LaZrIn4 (P6/mmm) was studied in ML-r2SCAN, where its plasma frequency equals 3.62 eV.
Co₂₁C₆As₂ (Fm3̄m) was studied in ML-r2SCAN, where its plasma frequency equals 2.14 eV.
Y5Al2Bi2 (Cmce) was studied in ML-r2SCAN, where its plasma frequency equals 1.32 eV.
Mn₂YH (C2) was studied in ML-r2SCAN, where its plasma frequency equals 1.40 eV.
Within ML-r2SCAN, Cu₂Ni₅W (I4/mmm) is found to have a plasma frequency of 3.21 eV.
Within ML-r2SCAN, YCo4Ge6 (I-42m) is found to have a plasma frequency of 2.77 eV.
Within ML-r2SCAN, Rh₂CoYLa₄ (Pmmn) is found to have a plasma frequency of 2.59 eV.
Within ML-r²SCAN, from the Fermi surface, Pt₃Ga₈In (C2/c) is found to have a mean intraband plasma frequency of 4.95 eV.
Within ML-r²SCAN+U, LaCu3O4 (Pm-3n) is found to have a plasma frequency of 1.88 eV.
Within ML-r2SCAN, ZnCu₃Ca₄ (Pmm2) is found to have a plasma frequency of 4.46 eV.
TaFePt6 (Amm2) was studied in ML-r2SCAN, where its plasma frequency equals 3.25 eV.
Within ML-r2SCAN, PdY (Cmcm) is found to have a plasma frequency of 4.72 eV.